Estimates, from a fitted model

For each compound: ML-estimated lattice thermal conductivity [W m⁻¹ K⁻¹]; ML-estimated thermal conductivity [W/(m K)]; ML-estimated Debye temperature [K]
Yb0.8648Sc0.0752Fe4Sb12.07 is 1.2, 1.49, 288
Mn₂DyP₂ is 8.0, 4.73, 364
Ba5Al2Sb6 is 0.79, 0.92, 190
MgAgP is 1.8, 2.02, 324
SrMnO2 is 3.8, 3.49, 414
Ge₃Tl₂Cu₉O₆ is 1.5, 2.03, 244
LaInFe2 is 2.9, 4.38, 240
SmGa4As2 is 1.7, 6.2, 266
Ta₀.₅₉₁₃Ti₀.₂₁₈₇CoSb (F4̄3m, #216) is 3.2, 3.09, 336
Cd₄GeSb₂Te₅Se₃ is 0.49, 0.437, 166
Sr0.94Fe4Sb11.476O0.604 is 1.6, 1.72, 289
BiZrTe₂ is 1.5, 3.29, 159
GeMo₆S₈ is 4.0, 2.48, 296
AuCdP is 1.7, 4.72, 196
Gd5Zn2Sb2 is 2.1, 4.00, 217
Mg2In2Te5 is 1.6, 1.52, 168
Co₂Mg₂Yb is 4.8, 20.0, 261
AgSmSrO₃ is 3.6, 1.88, 302
SnNiNb is 4.9, 6.7, 322
CdAsO is 2.3, 2.72, 236
GeBi₄Se₇ is 0.78, 0.77, 176
Al₂Sr₅As₆ is 1.4, 1.29, 264
TiSiSO₃ is 6.5, 3.95, 461
Zn₂EuCs₃Sb₃ is 0.57, 0.80, 139